Estimates for ideal, clean interfaces

Formula & Functional & Remark & Work of separation [J/m²] \\
\hline
cubic Mo$_{3}$Ga(111) deposited on B20 PdGa(111) & surrogate r2SCAN+rVV10 & - & 4.5 \\
Pm-3m NdCd(111) on I4/mmm Pt2Si(101) & surrogate r2SCAN+rVV10 & - & 3.1 \\
fcc Pt(111) deposited on hexagonal Cd(0001) & surrogate r2SCAN+rVV10 & - & 2.9 \\
Ce(111) coating on rutile-structured GeO$_{2}$(110) & surrogate r2SCAN+rVV10 & this method failed a lab check: a work of adhesion's change between two substrates & 2.6 \\
tetragonal FePt(001) deposited on cubic CoSi$_{2}$(111) & surrogate r2SCAN+rVV10 & - & 4 \\
tetragonal TiAl(001) deposited on orthorhombic P$_{2}$O$_{5}$(100) & surrogate r2SCAN+rVV10 & this method failed a lab check: work of separation & 0.7 \\
Hf(0001) coating on Ta$_{2}$O$_{5}$(100) & surrogate r2SCAN+rVV10 & this method failed a lab check: a work of adhesion's change between two substrates & 2.9 \\
bcc Cs(110) deposited on monoclinic TaSe$_{3}$(001) & surrogate r2SCAN+rVV10 & - & 1.2 \\
fcc Pb(100) deposited on tetragonal Ba$_{3}$SiO$_{5}$(001) & surrogate r2SCAN+rVV10 & this method failed a lab check: work of separation & 0.7 \\
orthorhombic BaPdS$_{2}$(010) deposited on hexagonal CdS(10-10) & surrogate r2SCAN+rVV10 & - & 0.7 \\
Pmmn RuB2(001) on Im-3m V(110) & surrogate r2SCAN+rVV10 & - & 4.9 \\
Ni(001) coating on K-ended KMgF$_{3}$(001) & surrogate r2SCAN+rVV10 & this method failed a lab check: a work of adhesion's change between two substrates & 0.4 \\
orthorhombic Ag$_{2}$BaSnS$_{4}$(100) deposited on rhombohedral Ba$_{2}$NF(0001) & surrogate r2SCAN+rVV10 & - & 1 \\
orthorhombic perovskite SrRuO$_{3}$(010) deposited on orthorhombic IrGe(001) & surrogate r2SCAN+rVV10 & - & 1.9 \\
tetragonal Hf$_{3}$Si$_{2}$(100) deposited on orthorhombic OsP$_{2}$(010) & surrogate r2SCAN+rVV10 & this method failed a lab check: work of separation & 3.3 \\
rhombohedral MgB$_{9}$N(10-11) deposited on orthorhombic Sr$_{2}$Sn(101) & surrogate r2SCAN+rVV10 & - & 2.2 \\
Al$_{3}$Sc(111) coating on Hf-ended HfB$_{2}$(0001) & surrogate r2SCAN+rVV10 & this method has passed no lab check, and failed one on pairs that react & 3.6 \\
cubic SrS(100) deposited on half-Heusler YPtSb(100) & surrogate r2SCAN+rVV10 & - & 0.7 \\
hexagonal Mg(10-11) deposited on rhombohedral CaGa$_{2}$As$_{2}$(11-20) & surrogate r2SCAN+rVV10 & this method failed a lab check: work of separation & 1.2 \\
P-3m1 PtTe2(0001) on Fd-3m ZrMo2(111) & surrogate r2SCAN+rVV10 & - & 2.7 \\
tetragonal CuAl$_{2}$(101) deposited on cubic LaN(100) & surrogate r2SCAN+rVV10 & this method failed a lab check: work of separation & 1.8 \\
Fm-3m Rh(100) on Pnma TiSi(001) & surrogate r2SCAN+rVV10 & - & 4.8 \\
P213 RhSi(110) on Pnma YCuS2(001) & surrogate r2SCAN+rVV10 & this method failed a lab check: work of separation & 0.7 \\
L21 Co$_{2}$MnGe(110) deposited on hexagonal Hf(0001) & surrogate r2SCAN+rVV10 & - & 4.5 \\
Pnma CaTiO3(010) on Fd-3m La2Sn2O7(100) & surrogate r2SCAN+rVV10 & - & 1.5 \\
CrB-type TaB(001) deposited on tetragonal Zr$_{5}$Te$_{4}$(110) & surrogate r2SCAN+rVV10 & - & 2.1 \\
F-43m BeS(100) on I4/mmm Ba2ZrS4(001) & surrogate r2SCAN+rVV10 & - & 1.3 \\
C15 MgCu$_{2}$(110) deposited on hexagonal Ti(10-10) & surrogate r2SCAN+rVV10 & - & 3.6 \\
Ni(111) coating on O-ended PdCoO$_{2}$(0001) & surrogate r2SCAN+rVV10 & this method has passed no lab check, and failed one on pairs that react & 3.7 \\
orthorhombic Ni$_{3}$B(010) deposited on monoclinic Ta$_{2}$Te$_{3}$(20-1) & surrogate r2SCAN+rVV10 & - & 1.9 \\
cubic Mo$_{3}$Ge(100) deposited on cubic BaNbO$_{3}$(111) & surrogate r2SCAN+rVV10 & - & 3.1 \\
α-Ti$_{3}$SiC$_{2}$(0001) deposited on chalcopyrite CuAlTe$_{2}$(103) & surrogate r2SCAN+rVV10 & this method failed a lab check: work of separation & 2.8 \\